- K6Ba4Sr4Zr3Ge2Te13 (space group P21/c), at 300 K: ML-r2SCAN+rVV10 isotopically pure lattice thermal conductivity 0.7 W/(m K)
- FeGeSi30 (space group No. 1): ML-DFT (r2SCAN) electron effective mass 0.6 m_e
- Ag host with Na solute at T = 400 K: ML-DFT (r2SCAN) free energy of segregation to grain boundaries -0.3 eV
- Zr4Ta3VN8 (space group R3m): ML-DFT (r2SCAN) mean linear thermal expansion at 300 K 7 ppm/K
- WO3 (010)–CuZn (110) interface: ML-r2SCAN+rVV10 (remark: this method failed a lab check) work of separation 0.7 J/m²
- Pm-3m ScPd3(110) on Pm-3m BaZrO3(100): ML-r2SCAN+rVV10 with HSE06 band edges (remark: this method failed a lab check) electron barrier 1.1 eV
- KWCl6 (space group No. 15): ML-r2SCAN+U+rVV10 electron effective mass 4 m_e
- Cr (110)/single-layer GaTe contact: ML-r2SCAN+rVV10 with HSE06 band edges (remark: this method failed a lab check) electron barrier 0.6 eV
- U4AlN2 (space group Cmcm), (110) surface: ML-DFT (r2SCAN) work function 3.0 eV
- SrMn5Ge3 (space group No. 63): ML-DFT (r2SCAN) predicted band gap 0.0 eV
- C11H11BrN2O2Se (space group P-1): ML-r2SCAN+rVV10 predicted band gap 2.6 eV
- amorphous Sb20Se60S20: ML-r2SCAN+rVV10 (remark: a learned potential made the glass) formation energy 0.0 eV/atom
- Zn (0001)/single-layer InSe contact: ML-r2SCAN+rVV10 unrelaxed work of separation 0.3 J/m²
- film of NbC on ZnO (0001): ML-DFT (r2SCAN) interface energy -1.6 J/m²
- Fr2Al2As2O7(141) (space group No. 44), from the bulk band edges: ML-DFT (r2SCAN) ionization potential 5.5 eV
- MgCoBi4S8 (space group P-3), neutral Co vacancy, Co-rich: ML-DFT (r2SCAN) formation energy 1.9 eV
- Cs3NaBe2H8 (space group P-3m1): ML-hybrid DFT (HSE06) electronic permittivity 2.7
- Ag2YGaSe4 (space group No. 5): ML-hybrid DFT (HSE06) predicted band gap 1.4 eV
- film of Hf5Si3 on Si (111), with segregated Ga: ML-DFT (r2SCAN) interface energy 0.9 J/m²
- amorphous Si0.86Ta0.14O1.19N0.586: ML-DFT (r2SCAN) (remark: a learned potential made the glass) predicted gap with tail states 2.4 eV
- Sc2LaO5(110) (space group No. 63): an ML model of the study of adsorption in HSE06 (starting from r2SCAN's structures) adsorption energy of H by HSE06 -1.9 eV
- K2NiH5 (space group No. 123), 300 K: ML-DFT (r2SCAN) isotopically pure lattice thermal conductivity 4 W/(m K)
- La3O5 (space group P63/mcm), (10-10) surface: ML-DFT (r2SCAN) surface energy 0.7 J/m2
- Eu3Ge2P4 (space group No. 14): ML-r2SCAN+rVV10 predicted band gap 0.0 eV